Formula, Symmetry, Theory, Result
Ti3Cu2Rh, #164, ML-DFT (r2SCAN), maximum on-site magnetic moment 0.56 μ_B
CaCu3Ni4O12, #204, ML-r2SCAN+U, reflectance trough wavelength 532 nm
Li2Nb10In5FeRu18, P-3m1, ML-DFT (r2SCAN), worst-axis resistivity scaling figure of merit ρ_0 × λ 59 ×10⁻¹⁶ Ω m²
Ba3Ga3Ni4Ge3Pd2, #44, ML-DFT (r2SCAN), DOS at the Fermi level 0.508 per eV per atom
Ti6Mn11CrSb4O33, #165, ML-r2SCAN+U, ab-plane hole mass 6.8 mₑ
DyZn2Sb3IrPd2, P-6m2, ML-DFT (r2SCAN), imaginary part of the interband dielectric function at 0.75 eV 37.4
BaBiSb, P21/m, ML-r2SCAN+rVV10, net magnetic moment μ 0.000 Bohr magnetons per atom
RhPdAg2, #59, ML-DFT (r2SCAN), L* 83.5